Estimated by a model fitted to DFT

diamond cubic Si (space group Fd-3m), nearest-neighbour configuration of Si at an interstitial site and the Ag-on-Si substitution by ML-estimated HSE06 (remark: shallow levels aren't counted) => energy of the 0/-1 transition above the valence band top 1.04 eV
θ-Al2O3, complex of an extra, interstitial H atom and a Ni interstitial by ML-estimated HSE06 (remark: shallow levels aren't counted) => energy of the +2/+1 transition above the valence band top 2.74 eV
monoclinic ZrO2 (space group P21/c), interstitial Cl atom adjacent to Nb occupying one Zr site by ML-estimated HSE06 => binding energy of the complex formed via Nb_Zr(+1) + Cl_i(-1) → Nb_Zr–Cl_i(0) 0.51 eV
wurtzite GaN, substitutional Cu on the Ga site in the first coordination shell of O substituting for N by ML-predicted HSE06 => energy lowering upon pairing, Cu_Ga(-2) + O_N(+1) → Cu_Ga–O_N(-1) 1.55 eV
4H-SiC (space group P63mc), Sb_Si-V_Si pair by ML-HSE06 => binding energy (positive if they attract) (Sb_Si(+1) + v_Si(-3) → Sb_Si–v_Si(-2)) 1.66 eV
quartz-type GeO2, Co atom at an interstitial site in the 0 charge state by estimated r2SCAN => migration barrier 0.48 eV
bixbyite Y2O3, boron in place of one yttrium atom paired with magnesium substituting for yttrium by ML-estimated HSE06 (remark: shallow levels aren't counted) => -1/-2 level relative to the VBM 5.35 eV
bulk 2H-MoS2, nearest-neighbor pair of a lithium atom at an interstitial site and interstitial cobalt by estimated HSE06 (remark: shallow levels aren't counted) => +2/+1 level relative to the VBM 0.88 eV
YOF (space group R-3m), Re_i with charge +3, rhombohedral by ML-r2SCAN => energy barrier for diffusion (excluding formation) 1.96 eV
rock-salt MgO, V_Mg-Cl_i pair by ML-estimated HSE06 => binding energy of the complex formed via v_Mg(-2) + Cl_i(+1) → v_Mg–Cl_i(-1) 2.67 eV
HfSiO4 (space group I41/amd), substitutional Al on the Hf sublattice next to an extra, interstitial C atom by ML-HSE06 (remark: shallow levels aren't counted) => thermodynamic 0/-1 level above the valence band 4.32 eV
A-La2O3, Si_O substitutional defect next to the Re-on-La substitution by ML-estimated HSE06 => binding energy (positive if they attract) (Re_La(0) + Si_O(-2) → Re_La–Si_O(-2)) 2.12 eV
monoclinic Ga2O3, first-neighbour pair formed by one Be atom in an interstitial position and the Fe_Ga substitutional defect by ML-estimated HSE06 => stabilization energy of the pair in Fe_Ga(-1) + Be_i(+2) → Fe_Ga–Be_i(+1) 1.34 eV
cassiterite (SnO2), chromium atom at an interstitial site beside a cobalt atom at an interstitial site by surrogate HSE06 (remark: shallow levels aren't counted) => location of ε(+2/+1) above the valence band edge 2.2 eV
β-Si3N4, Sn substituting for Si next to a single Zr atom replacing Si by ML-HSE06 => complex binding energy for total charge 0 -0.09 eV
wurtzite BeO, Li_Be-F_i complex by ML-predicted HSE06 => binding energy (positive if they attract) (Li_Be(0) + F_i(+1) → Li_Be–F_i(+1)) 0.98 eV